Surrogate-model predictions for materials that may not exist

formula; symmetry; functional; remark; result
Ca2SrAl2P4; C2/m, monoclinic; ML-r2SCAN+rVV10; without LO-TO splitting; highest optical phonon frequency at Γ 449 cm⁻¹
Sm/In2AsP(110) stack; -; ML-DFT-r2SCAN; -; specific interfacial energy -3.62 J m⁻²